Output of a DFT surrogate for real and hypothetical materials:

a-Sc0.8Si0.2O1.16N0.29 gate dielectric on 4H-SiC | ML-r2SCAN with hybrid band edges (remark: a learned potential made the glass; this method failed a lab check) | electron barrier 0.8 eV
amorphous Bi44Ga38Te18 oxide | ML-r2SCAN+rVV10 (remark: a learned potential made the glass) | density 6.8 g/cm³
orthorhombic Au2SrBaSi2 [Pnnm, No. 58] | ML-r2SCAN+rVV10 | shear modulus 31 GPa
triclinic PtCdBr6 [P1, No. 1], (1 0 0) slab | ML-r²SCAN | surface energy 0.1 J/m²
monoclinic C6H8Cl4N4Pd [P21/c, No. 14], Pd diffusing interstitially, ion charge: 1, path: the easiest | ML-HSE06 on a learned potential's paths | migration barrier 0.8 eV
orthorhombic Cu4Si3GeRh4S16 [Imma, No. 74], (0 1 1) slab | ML-r²SCAN | surface energy 0.7 J/m²
Mg3Cu2 [R-3m], (0001) surface | an ML model of the study of adsorption in HSE06 (starting from r2SCAN's structures) | adsorption energy of CO by HSE06 -0.4 eV
rhombohedral CaAg2Si2O6 [R-3, No. 148], (0001) slab | ML-r²SCAN | surface energy 0.6 J/m²